Surrogate-model predictions

At the surrogate r²SCAN+rVV10 level, Pnma Pt3Ge2(100) on Cmce Ga(100) shows an interfacial work of separation of 2.74 J m-2.
According to surrogate r²SCAN+rVV10, Fm-3m ThN(100) on P-3m1 HfS2(0001) (remark: this method failed a lab check: work of separation) has an interfacial work of separation of 1.62 J m-2.
According to surrogate r²SCAN+rVV10, a film of tetragonal yttrium disilicide (101) on Y2BiO2(001) has an interfacial work of separation of 2.2 J m-2.
According to surrogate r²SCAN+rVV10, a film of NbAu2(10-11) on RbHoO2(10-11) (remark: this method failed a lab check: work of separation) has an interfacial work of separation of 1.17 J m-2.
At the surrogate r²SCAN+rVV10 level, R-3m GaGeTe(0001) on R-3m RbNdO2(0001) shows an interfacial work of separation of 0.26 J m-2.
According to surrogate r²SCAN+rVV10, P63/mmc Ho(10-11) on P4/mmm CoPt(001) has an interfacial work of separation of 4.4 J m-2.
At the surrogate r²SCAN+rVV10 level, a film of LaMg3(100) on copper tungsten sulfide (001) (remark: this method failed a lab check: work of separation) shows an interfacial work of separation of 1.27 J m-2.
At the surrogate r²SCAN+rVV10 level, a film of platinum disulfide (0001) on CaPtO3(010) shows an interfacial work of separation of 1 J m-2.
At the surrogate r²SCAN+rVV10 level, a film of dinickel boride (211) on beryllium selenide (110) (remark: this method failed a lab check: work of separation) shows an interfacial work of separation of 1.27 J m-2.
According to surrogate r²SCAN+rVV10, Pm-3m Cu3Au(111) on Pm-3m LaZn(100) has an interfacial work of separation of 2.53 J m-2.
According to surrogate r²SCAN+rVV10, a film of ZrRu(100) on trigonal lanthanum oxide (0001) (remark: this method failed a lab check: work of separation) has an interfacial work of separation of 2.04 J m-2.
At the surrogate r²SCAN+rVV10 level, a film of iron rhodium (100) on SrZn2As2(10-11) (remark: this method failed a lab check: work of separation) shows an interfacial work of separation of 1.78 J m-2.